Estimates, from a fitted model

For each compound: ML-estimated band gap [eV]; ML-estimated volume per atom [Å³]; ML-estimated static dielectric constant
KLiMoO4 = 4.43 16.47 5.9
TeSnO4 (I41/a) = 3.93 13.78 16.1
Zn0.25Mg0.75Te = 2.96 31.7 8.0
NaMgSb0.9As0.1 = 0.93 27.3 15.7
CsTa3Se1.97S0.03O12 = 3.92 15.46 31.6
HfS0.57Se1.43 = 1.33 24.2 28.5
Li4Sm2Cr3O11 = 1.79 11.28 15.0
Gd0.8Sm0.2InO3 = 4.21 13.73 16.1
Nb2AgP3PbO11 = 2.65 14.02 22.0
As3 Ce1 Zn3 (No. 194) = 0.32 21.5 24.2
Ba1 Se4 Tb2 = 2.14 28.4 14.2
Zn2.457Mg0.273Al0.18N2 = 2.16 11.74 13.3
Sr0.5Pb0.5Se = 1.47 29.8 33.9
Na0.15Li2.85LaAs2 = 0.97 19.33 24.4
RbPrSe0.2S1.8 = 3.26 29.8 11.4
Cl24 Hf2 I6 Se4 Sr3 = 2.30 31.4 6.3
Si3N3.94Al0.06 = 5.20 10.60 8.0
Ba1 S15 Si1 Sm2 Tm6 = 2.41 22.3 17.6
Ge1 Ho1 K1 S4 = 3.10 25.1 10.7
Sb2Se1.92S1.08 = 1.28 26.1 90
Ba1 Cr2 O4 Si1 = 1.98 13.71 11.2
Cs1 Ge1 Se6 = 1.91 30.9 10.3
Hf1 Li2 Se4 Zn1 = 2.05 22.4 11.9
As2P2Se6.75S0.25 = 2.03 26.6 12.0